Compound	Space group	Theory	Remark	Highest Γ-point phonon frequency [cm^-1]
HfMoSi	Pnma	ML-DFT (r2SCAN)	without LO-TO splitting	417
Rb2CdO2	C2/m	ML-r2SCAN+rVV10	without LO-TO splitting	514